Approximate values from a learned model (not simulated directly):

ordered MnTe0.75S0.25 (P3m1)
functional: ML-r²SCAN+rVV10
static dielectric constant κ: 9.7

P-Zr-Si-Ti-O glass (cation ratio P:Zr:Si:Ti = 76:10:9:5)
functional: ML-r²SCAN+rVV10
remark: a learned potential made the glass
formation energy: -2.51 eV per atom

(110) cobalt(IV) oxide surface (C2/c)
functional: ML-r2SCAN
valence band maximum below the vacuum level: 7.33 eV

SiGe(110)–Pt3Pb interface
functional: ML-r²SCAN with HSE06 band edges
remark: this method failed a lab check
electron injection barrier: 0.82 eV